Approximate values from a learned model for known or invented materials.

When the point defect Nd_K in K2Pd3Se4 in Fmmm is calculated with ML-r²SCAN+rVV10 with HSE06 band edges (remark: further charges may be stable; 4f levels left out), the (0/−1) thermodynamic transition level above the valence band edge is 1.64 eV.

When the point defect H_i in BeTe in P63mc is calculated with ML-DFT-HSE06 (remark: further charges may be stable), the (0/−1) thermodynamic transition level above the valence band edge is 0.74 eV.

When the point defect V_P in CeCd6Si3P9 in Cm is calculated with ML-DFT-HSE06 (remark: further charges may be stable), the (0/−1) thermodynamic transition level above the valence band edge is 0.94 eV.

When the point defect Ag_Ca in Ca4AgAuO6 in Cmcm is calculated with ML-DD-RSH-CAM (remark: further charges may be stable), the (0/−1) thermodynamic transition level above the valence band edge is 1.06 eV.

We ran ML-DFT-HSE06 on Na on Ca's site in Ca4SnAs4 in Cc (remark: further charges may be stable) and found that its (0/−1) thermodynamic transition level above the valence band edge is 0.05 eV.

When the point defect V_Pb in PbBi2Te4 in R-3m is calculated with ML-r²SCAN+rVV10 with HSE06 band edges (remark: further charges may be stable), the (0/−1) thermodynamic transition level above the valence band edge is 0.03 eV.

When N on O's site in Ta4W2I4O13 in P-1 is calculated with ML-DFT-HSE06 (remark: further charges may be stable), the (0/−1) thermodynamic transition level above the valence band edge is 0.25 eV.

We ran ML-r²SCAN with HSE06 band edges on the point defect N_O in AgSO3F in P21 (remark: further charges may be stable) and found that its (0/−1) thermodynamic transition level above the valence band edge is 2.09 eV.